ML-r2SCAN meta-GGA gives orthorhombic Ca2NiRuSn4 [Amm2] a net moment of 0.000 μB per atom.

ML-r2SCAN meta-GGA predicts that orthorhombic RbCa4Tl7Bi4O24 [P222] has a net moment of 0.000 μB per atom.

ML-HSE06 hybrid DFT gives tetragonal TaCrO4 [I41md] a net moment of 0.000 μB per atom.

ML-r2SCAN meta-GGA predicts that cubic La21Fe8C12Y7 [Fm-3m] has a net moment of 0.002 μB per atom.

ML-r2SCAN meta-GGA gives triclinic LaY4Mg2 [P1] a net moment of 0.003 μB per atom.

ML-r2SCAN meta-GGA gives SrBRhGe2 [I-4m2] a net moment of 0.000 μB per atom.

ML-r2SCAN meta-GGA predicts that Cd2AlF7 [P21/c] has a net moment of 0.000 μB per atom.

ML-PBE0 gives tetragonal Ti9GeO20 [I-4] a net moment of 0.000 μB per atom.

ML-HSE06 hybrid DFT gives monoclinic Be3MoO6 [P21/c] a net moment of 0.000 μB per atom.

ML-r2SCAN meta-GGA gives Cu2Ni2Ir [Pmma] a net moment of 0.191 μB per atom.

ML-r2SCAN+rVV10 gives trigonal SnIn2Cl6 [P312] a net moment of 0.000 μB per atom.

ML-r2SCAN meta-GGA gives Cu3SiO4 [Cmme] a net moment of 0.001 μB per atom.

ML-r2SCAN meta-GGA gives triclinic BaSrMgWO6 [P1] a net moment of 0.000 μB per atom.

ML-r2SCAN meta-GGA gives triclinic BaGeSe3 [P-1] a net moment of 0.000 μB per atom.

ML-r2SCAN+rVV10 gives trigonal Ca5Y2Te2S6 [P-3m1] a net moment of 0.000 μB per atom.

ML-r2SCAN+rVV10 predicts that RhI2Cl [Pnna] has a net moment of 0.000 μB per atom.